Surrogate-model predictions for known or invented materials (not first-principles results):

Crystal & Symmetry & Functional & Remark & Maximum zone-center phonon frequency (no LO-TO splitting) [cm^-1] \\
\hline
GeSi₆C₇ & P6₃ & ML-r2SCANh & without LO-TO splitting & 964 \\